Estimates from a network trained on simulations for possibly hypothetical materials.

ML-r²SCAN+rVV10 shifted to the HSE06 gap run on As13H11ClCuN3 (Cmc21, #36) finished: RI at 589 nm (along c) = 2.55
ML-r²SCAN+U shifted to the HSE06 gap run on AcMgO3 (P63cm) finished: RI at 589 nm (along c) = 2.08
ML-r²SCAN+rVV10 shifted to the HSE06 gap run on SnYAgSe3 (Cmcm, #63) finished: RI at 589 nm (along c) = 3.92
ML-r²SCAN shifted to the HSE06 gap + SOC run on KPbScF6 (P-31c, #163) finished: RI at 589 nm (along c) = 1.54
ML-r²SCAN+rVV10 shifted to the HSE06 gap run on PbAu2MoSe4 (C2221, #20) finished: RI at 589 nm (along c) = 4.26
ML-r²SCAN shifted to the HSE06 gap run on Sm2O2(CN2) (P-3m1, #164) finished: RI at 589 nm (along c) = 2.21
ML-r²SCAN shifted to the HSE06 gap + SOC run on RbTlCeCl6 (P-31c) finished: RI at 589 nm (along c) = 1.84
ML-r²SCAN+rVV10 shifted to the HSE06 gap run on C9H13ClN2O6 (P21) finished: RI at 589 nm (along c) = 1.71
ML-r²SCAN+rVV10 shifted to the HSE06 gap run on ordered Rb0.5K0.5Te2 (P4/nbm, #125) finished: RI at 589 nm (along c) = 3.14
ML-r²SCAN shifted to the HSE06 gap run on GaHf2SbO8 (Immm, #71) finished: RI at 589 nm (along c) = 2.04
ML-r²SCAN+U+rVV10 shifted to the HSE06 gap run on TlAgGeCl4 (I-4, #82) finished: RI at 589 nm (along c) = 2.06
ML-r²SCAN shifted to the HSE06 gap run on CdTa2O6 (Pmn21) finished: RI at 589 nm (along c) = 2.25